Surrogate-model predictions

According to ML-predicted HSE06, Re on Hf's site next to Si on Hf's site in ferroelectric orthorhombic HfO2 (remark: shallow levels aren't counted) has a ε(-1/-2) − E_V of 4.92 eV.
At the estimated HSE06 level, a nearest-neighbor pair of an extra, interstitial chlorine atom and lithium in place of one aluminum atom in 2H-AlN (remark: shallow levels aren't counted) shows a location of ε(+1/0) above the valence band edge of 0.77 eV.
At the estimated HSE06 level, the Ge_Ca-C_i complex in CaF2 [Fm-3m] (remark: shallow levels aren't counted) shows a -2/-3 level, VBM-referenced of 8.42 eV.
At the ML-estimated HSE06 level, the Li interstitial adjacent to the Si-on-Al substitution in alpha-Al2O3 (remark: shallow levels aren't counted) shows a transition level above valence band (+2/0) of 6.12 eV.
At the ML-HSE06 level, the nearest-neighbour configuration of Mn at an interstitial site and the Si monovacancy in diamond cubic Si [Fd-3m] (remark: shallow levels aren't counted) shows a transition level above valence band (+1/0) of 0.36 eV.
According to surrogate HSE06, the first-neighbour pair formed by the Na interstitial and N on the C sublattice in cubic diamond (C) (remark: shallow levels aren't counted) has a transition level above valence band (+2/+1) of 1.48 eV.
According to ML-estimated HSE06, a Mn atom occupying a Hf site next to Y substituting for Hf in zircon-type HfSiO4 (remark: shallow levels aren't counted) has a transition level above valence band (+1/0) of 0.6 eV.
According to ML-estimated HSE06, a nearest-neighbor pair of W replacing a Zr atom and Fe at a Zr site in monoclinic ZrO2 (remark: shallow levels aren't counted) has a +1/0 charge-state transition energy above the VBM of 2.88 eV.
According to estimated HSE06, Mg at a site normally held by Al with the Mn interstitial as its nearest neighbour in zinc-blende AlAs (remark: shallow levels aren't counted) has a thermodynamic +1/0 level above the valence band of 0.9 eV.
At the surrogate HSE06 level, indium replacing a silicon atom beside a Cl_C substitution in 4H-SiC (remark: shallow levels aren't counted) shows a location of ε(0/-1) above the valence band edge of 2.9 eV.
At the surrogate HSE06 level, the Ca_Sn-Si_Sn pair in rutile SnO2 [P42/mnm] (remark: shallow levels aren't counted) shows a +1/0 ionization level above the VBM of 0.61 eV.
According to ML-predicted HSE06, the Ga_Hf substitutional defect in the first coordination shell of the H interstitial in Hf0.5Zr0.5O2 in hafnia's polar orthorhombic form, with Hf and Zr in alternate (001) planes (remark: shallow levels aren't counted) has a thermodynamic +1/0 level above the valence band of 0.55 eV.